Surrogate-model predictions

* HfO2, 0 state of Mn on interstitial sites, monoclinic: estimated HSE06 activation energy for migration 2.65 eV
* α-Al2O3, H_i defect with a single Cu interstitial as its nearest neighbour: estimated HSE06 binding energy of the +4 complex -0.96 eV
* SiC (P63mc), vacancy-mediated N diffusion, 4H, on Si's site, paired with a vacancy of Si, charge +2: ML-predicted HSE06 kinetic barrier to long-range diffusion 7.28 eV